Surrogate-model predictions for possibly hypothetical materials (not simulated directly)

According to ML-DFT-r2SCAN, Ti5SiB2 (I4/mcm) has an electrical resistivity at 300 K of 73 μΩ-cm.
At the ML-r2SCAN with HSE06 band edges level, the ZrNi2Si2/ZnO(0001) contact (remark: this method failed a lab check) shows a Schottky barrier to the conduction band of -1.0 eV.
At the ML-DFT (LDA) level, a (20-21)-oriented ZrAl2 surface (P6/mmm, no. 191) shows a workfunction of 4.3 eV.
According to ML-r2SCAN+rVV10, RuB2(001)/Ir4Si5(100) (remark: this method failed a lab check) has an ideal work of separation (W_sep) of 3.7 J m-2.
At the ML-DFT-r2SCAN level, Sc6MgCu5 (Cmmm, no. 65) shows a compression modulus of 84 GPa.
According to ML-r2SCAN+rVV10, Y29Tl2In8Te22 (P1, no. 1) has a compression modulus of 59 GPa.
According to ML-r2SCAN+rVV10, GaSb(110)/cubic GeTe(100) (remark: this method failed a lab check) has an ideal work of separation (W_sep) of 0.5 J m-2.
According to ML-r2SCAN with HSE06's shift, amorphous Te43Sb31Ge26 (remark: a learned potential made the glass; this method failed a lab check) has a predicted Tauc bandgap E_g of 0.4 eV.
At the ML-r2SCANh level, Ba2PtPuO6 (C2/m, no. 12) shows a high-frequency dielectric constant of 5.9.
At the ML-PBE0 level, SrBr2F4 (Fddd, no. 70) shows a static dielectric constant of 10.
According to ML-HSE06 + spin-orbit coupling, the Si0.59375Ge0.28125Sn0.125/Ge0.65625Si0.34375 heterojunction on Si0.25Ge0.75(001) (remark: this method failed a lab check) has a VBM of Si0.59375Ge0.28125Sn0.125 relative to Si0.34375Ge0.65625 of 0.0 eV.
According to ML-DFT-r2SCAN, ordered Sr0.5Ca0.5PdP (P-3m1, no. 164) has a Drude plasma frequency of 5.0 eV.
At the ML-r2SCAN+rVV10 level, Pm-3m TiIr3(110) on P-4m2 Si3Ge(112) [diamond structure (110)] (remark: this method failed a lab check) shows an ideal work of separation (W_sep) of 4.8 J m-2.
At the ML-r2SCAN+rVV10 level, Ti(10-10)/CdTe(110) (remark: this method failed a lab check) shows an ideal work of separation (W_sep) of 2.0 J m-2.
At the ML-r2SCAN with hybrid band edges level, the Be2Y2O5/InAs interface (remark: a learned potential made the glass; this method failed a lab check) shows a conduction band discontinuity (Be2Y2O5 relative to InAs) of 3.7 eV.
At the ML-HSE06, on the structure from r2SCAN+rVV10 level, LiTaS2 (P63/mmc) shows an electronic contribution to the relative permittivity at the HSE06 level of 10.
At the ML-DFT-r2SCAN level, Sc6MnCdNi2AsPd (P3m1) (remark: without LO-TO splitting) shows a top zone-centre optical mode of 266 1/cm.
At the ML-r2SCAN with HSE06's shift level, amorphous PbO-doped ZrO2 (18 mol% PbO) (remark: a learned potential made the glass; this method failed a lab check) shows a predicted Tauc bandgap E_g of 4.1 eV.
According to ML-DFT-r2SCAN, the interface between Au3Zn and ZrO2 (remark: a learned potential made the glass) has an ideal work of separation with unrelaxed surfaces of 0.9 J m-2.
At the ML-DFT-r2SCAN level, a neutral Vac_Ag center in YAgSb (P-62m, no. 189) (Ag-rich growth conditions) shows a defect formation energy of 0.1 eV.
According to ML-r2SCAN+rVV10, amorphous SnO2-Y2O3-GeO2-In2O3 (18.9 mol% GeO2, 11.2 mol% Y2O3 and 7.1 mol% In2O3, balance SnO2) (remark: a learned potential made the glass) has a Young's modulus of elasticity of 114 GPa.
At the ML-r2SCAN with HSE06 band edges level, the K/3C-SiC(110) contact (remark: this method failed a lab check) shows a Schottky barrier to the conduction band of 0.9 eV.
According to ML-r2SCAN+rVV10, a neutral Vac_Li center in CsLi2Br3 (Cmcm, no. 63) (Li-rich growth conditions) has a defect formation energy of 4.5 eV.
At the ML model of a dielectric-dependent hybrid + spin-orbit coupling level, Sr0.5Ca0.5TiO3/LaGaO3 on NaNbO3(001) (remark: this method failed a lab check) shows a VBM of Sr0.5Ca0.5TiO3 relative to LaGaO3 of 0.3 eV.
According to an ML model of a learned potential, amorphous Se64Si18Cd11Te7 has a density ρ of 3.9 g/cc.
According to ML-DFT-r2SCAN, the Ge–Si exchange defect in ordered NiGe0.75Si0.25 (P21/m, no. 11) (charge: 0) has a ΔE for site exchange of a nearby atom pair of 0.0 eV.
According to an ML model of the study of adsorption in HSE06 (starting from r2SCAN's structures), a (0 0 1)-oriented Sc2Y3S7 surface (C2/m, no. 12) has a ΔE_C* (HSE06) of 3.9 eV.
At the ML-DFT-r2SCAN level, iridium in gold at 550 K shows a grain-boundary segregation free energy ΔG_seg of -0.1 eV.
According to ML-DFT-HSE06, Li3PdRhSeS4 (P-1, no. 2) has a predicted band gap E_g of 1.4 eV.
At the ML-HSE06 + spin-orbit coupling level, the Si0.375Ge0.5625Sn0.0625/Ge0.25Si0.75 heterojunction on Si0.5Ge0.5(001) (remark: this method failed a lab check) shows a VBM of Si0.375Ge0.5625Sn0.0625 relative to Si0.75Ge0.25 of 0.4 eV.
According to ML-DFT-HSE06, a (3 1 -2)-oriented C5H8O3 surface (C2/c, no. 15) (from the bulk band edges) has an ionization energy of 7.3 eV.
According to ML-DFT-r2SCAN, a (1 0 5)-oriented MoFe2Ga4 surface (Immm, no. 71) has a surface formation energy of 1.4 J m-2.